Approximate values: calculated results with some random noise added.

The short answer is that the approximate HSE06 binding energy (positive if they attract) (As_Si(+1) + C_Si(0) → As_Si–C_Si(+1)) for As on Si's site next to C on Si's site in diamond cubic Si (Fd-3m) is -1.0 eV.
Here the binding energy (positive if they attract) (Ge_Si(-2) + Ti_Si(-1) → Ge_Si–Ti_Si(-3)) for Ge on Si's site next to Ti on Si's site in beta-Si3N4 (P63/m) (remark: Ge_Si–Ti_Si(-3) has rearranged away from the named sites; some electrons of Ge_Si–Ti_Si(-3) may be the host's own) is given by approximate r2SCAN as about -0.77 eV.
For a defect pair of a Zn monovacancy and N substituting for Se in sphalerite zinc selenide (remark: N_Se–v_Zn can rearrange into a lower defect), the binding energy (positive if they attract) (N_Se(-1) + v_Zn(-2) → N_Se–v_Zn(-3)) expected from approximate HSE06 is about -1.34 eV.
The approximate r2SCAN data give the binding energy (positive if they attract) (Al_Si(0) + As_Si(+1) → Al_Si–As_Si(+1)) for Al on Si's site next to As on Si's site in alpha-quartz SiO2 (P3221) as 0.5 eV.
For a defect pair of antisite Si on the N sublattice and Ge substituting for Si in β-silicon nitride (P6₃/m) (remark: Ge_Si–Si_N(+1) can rearrange into a lower defect; the host may rearrange around Ge_Si–Si_N(+1); Ge_Si–Si_N can rearrange into a lower defect), the binding energy (positive if they attract) (Ge_Si(0) + Si_N(+1) → Ge_Si–Si_N(+1)) expected from approximate PBE0 is about 0.59 eV.
[approximate HSE06] The binding energy (positive if they attract) (Sc_Hf(0) + v_O(+2) → Sc_Hf–v_O(+2)) for Sc on Hf's site next to a vacancy of O in HfO2 (Pca21) is 0.6 eV.
With exchange and correlation described by approximate PBE0, the binding energy (positive if they attract) (C_N(0) + Ge_Si(0) → C_N–Ge_Si(0)) for C on N's site next to Ge on Si's site in β-Si3N4 (P63/m) is 0.35 eV.
Density functional theory with approximate r2SCAN puts the binding energy (positive if they attract) (Si_Ga(+1) + Sn_In(+1) → Si_Ga–Sn_In(+2)) for a defect pair of Sn substituting for In and Si substituting for Ga in CuAu-type InGaAs₂ (ordered alloy structure) at -0.06 eV.
The short answer is that the approximate HSE06 binding energy (positive if they attract) (Be_In(-1) + Cd_In(-1) → Be_In–Cd_In(-2)) for a defect pair of Cd substituting for In and Be substituting for In in zinc-blende indium phosphide is 0.0 eV.
With exchange and correlation described by approximate HSE06, the binding energy (positive if they attract) (v_Se(0) + v_W(-2) → v_Se–v_W(-2)) for a defect pair of a W monovacancy and a Se monovacancy in 2H-tungsten diselenide (remark: the host may rearrange around v_Se–v_W(-2)) is about 2.2 eV.
If approximate r2SCAN is used for a defect pair of Sc substituting for Hf and C substituting for O in HZO (Pc, ordered alloy structure), the resulting binding energy (positive if they attract) (C_O(+2) + Sc_Hf(-1) → C_O–Sc_Hf(+1)) is about 0.50 eV.
Approximate r2SCAN predicts the binding energy (positive if they attract) (Al_Ga(0) + C_N(-1) → Al_Ga–C_N(-1)) for Al on Ga's site next to C on N's site in wurtzite GaN (P63mc) to be about -0.7 eV.
For reference, the approximate r2SCAN binding energy (positive if they attract) (v_O(+1) + v_O(+1) → v_O–v_O(+2)) for a defect pair of an O monovacancy and an O monovacancy in rock-salt magnesium oxide is about -0.2 eV.
Applied to a defect pair of Zr substituting for Al and Be substituting for Al in 2H-aluminum nitride, approximate r2SCAN gives the binding energy (positive if they attract) (Be_Al(-1) + Zr_Al(+1) → Be_Al–Zr_Al(0)) as 0.81 eV.
Method: approximate PBE0; property: binding energy (positive if they attract) (v_Sn(-1) + H_i(+1) → v_Sn–H_i(0)); structure: a vacancy of Sn next to interstitial H in rutile SnO2 (P42/mnm) (remark: the host may rearrange around v_Sn–H_i(0); v_Sn–H_i can rearrange into a lower defect; the host may rearrange around v_Sn(-1); v_Sn can rearrange into a lower defect); value: 2.42 eV.
Based on approximate HSE06, the binding energy (positive if they attract) (Fermi level at mid-gap) for a defect pair of Zn substituting for Ga and Cu substituting for Ga in zinc-blende gallium arsenide (F-43m) is estimated at about 0.09 eV.
